amorphous As26Se42Te32 / an ML model of a learned potential / density (d): 4.82 g/cm³
amorphous Si0.6La0.22Sr0.18O1.71 / an ML model of a learned potential / density (d): 3.69 g/cm³
amorphous SiAlLaOxNy (Si:Al:La = 59:36:5, O:N = 92:8) / an ML model of a learned potential / density (d): 2.73 g/cm³
amorphous As12Ga26S3Se59 / an ML model of a learned potential / density (d): 4.43 g/cm³
amorphous Ge56Se25Si19 / an ML model of a learned potential / density (d): 4.40 g/cm³
amorphous Y0.57Si0.22Ta0.16Ti0.05O1.795 / an ML model of a learned potential / density (d): 5.09 g/cm³
amorphous Ga12Se83Si5 / an ML model of a learned potential / density (d): 4.09 g/cm³
amorphous SiAlScOxNy (Si:Al:Sc = 87:9:4, O:N = 78:22) / an ML model of a learned potential / density (d): 2.52 g/cm³
amorphous SiAlTiOxNy (Si:Al:Ti = 53:43:4, O:N = 84:16) / an ML model of a learned potential / density (d): 2.64 g/cm³
amorphous Si92Sc8 oxynitride with 29% N / an ML model of a learned potential / density (d): 2.59 g/cm³
amorphous Al0.57Si0.23Mg0.13Ti0.07O1.585 / an ML model of a learned potential / density (d): 2.76 g/cm³
amorphous Sb35Te9Se56 / an ML model of a learned potential / density (d): 5.23 g/cm³